Estimated by a model fitted to DFT

Within ML-estimated r2SCAN+rVV10, the Cu3Au(110)/Nb3Si2(100) interface is found to have a work of separation per unit area of 3.6 J m⁻².